Within ML-DFT (r2SCAN), the a-SiO₂/a-HfO₂ heterostructure with a ternary oxide interlayer of 75 cation% Li and 25 cation% La (remark: a learned potential made the glass; this method failed a lab check; the HfO2 is largely crystalline) is found to have a V_t shift of -0.836 V.
Within ML-hybrid DFT (HSE06), BaAl2O4 (P63/mcm) is found to have an ε_∞ of 2.76.
the IrP₃(110)/MoSe₂(0001) interface was studied in ML-r2SCAN+rVV10 with HSE06 band edges, where its valence band lineup (IrP₃ measured from MoSe₂) equals 1.24 eV.
a Ga₀.₀₆₂₅In₀.₉₃₇₅P/GaSb₀.₆₈₇₅As₀.₃₁₂₅ heterostructure, pseudomorphic on GaSb(001) was studied in ML-HSE06 with spin–orbit coupling (remark: this method failed a lab check), where its valence band lineup (In₀.₉₃₇₅Ga₀.₀₆₂₅P measured from GaAs₀.₃₁₂₅Sb₀.₆₈₇₅) equals -0.71 eV.
Within ML-DFT (r2SCAN), the neutral Va(Sc) defect in monoclinic Sc₂Cr₂C₃ (C2/m) (Sc-rich chemical potentials) is found to have a formation energy of 4.72 eV.
Within ML-hybrid DFT (HSE06), tetragonal B₂CS (I4̄2d) is found to have an ε_∞ of 7.06.
Within ML-DFT (r2SCAN), a (100)-oriented surface of monoclinic SrTi₉TeW₂O₂₈ (P2/c) (from the bulk band edges) is found to have an ionisation energy of 7.17 eV.
the amorphous HfO₂–largely disordered AlCd interface, with 7 O/nm² at the interface was studied in ML-DFT (r2SCAN) (remark: a learned potential made the glass), where its ideal work of separation with unrelaxed surfaces equals 4.00 J/m2.
Within ML-DFT (r2SCAN), CdSe(0001) with a GdB₆ overlayer is found to have a specific interfacial energy of -0.08 J/m2.
Within ML-DFT (r2SCAN), hexagonal Ta₂VNiMoRu (P6₃mc) is found to have a modulus of rigidity of 101 GPa.
Within ML-r2SCAN+rVV10, a-ITZO (In:Zn:Sn = 55:26:19) (remark: a learned potential made the glass) is found to have an energy of formation of -1.72 eV atom⁻¹.
tetragonal Ca₂AcCuGe₄Bi (I4/mmm) was studied in ML-r2SCAN+rVV10, where its formation energy equals -0.60 eV atom⁻¹.